compound, space group, system, method, remark, result
LiO6Sr3V, R-3c, -, ML-r²SCAN, -, electron effective mass m* 2.64 m_0
two-layer NaTaCl6 slab, -, -, ML-r2SCAN+rVV10, this method failed a lab check, W_sep 0.217 J/m²
Cu3Li6O23Te6 (20-1) surface, C2/m, -, ML-r²SCAN, -, ionization potential (IP) 6.29 eV
amorphous (MgO)0.62(HfO2)0.38, -, -, ML-r2SCAN+rVV10, a learned potential made the glass, Young's modulus E 137 GPa
Sn(100)/MgO(110) interface, -, -, ML-r2SCAN+rVV10, this method failed a lab check, ideal work of separation 1.03 J/m²
Rh8Sb, I4/mmm, -, ML-r²SCAN, -, plasma energy ħω_p 4.51 eV
Sc, P63/mmc, dilute Cu solute, ML-r2SCAN+rVV10, -, solution energy relative to the elemental solute 0.30 eV
Fe2MgO6Pt, R3, O self-interstitial, ML-r2SCAN with HSE06 band edges, further charges may be stable, (0/-) charge transition level above the VBM 2.23 eV
Al2KNbO6, Pmn21, "missing Al atom, at the allowed chemical potentials that minimize its formation energy", ML-r2SCAN with HSE06 band edges, further charges may be stable, midgap formation energy 3.11 eV
CGa2Mn6P, Fm-3m, -, ML-r²SCAN, -, heat of formation -0.23 eV atom⁻¹
amorphous SiO2/HfO2 gate stack with 75% Sr–25% Al oxide dipole layer, -, -, ML-r²SCAN, a learned potential made the glass; this method failed a lab check; the HfO2 is largely crystalline, ΔV_th -0.889 V
ordered In0.5Al0.5Sb (101) surface, I-42d, from the bulk band edges, ML-r2SCAN+rVV10, -, ionization potential (IP) 4.70 eV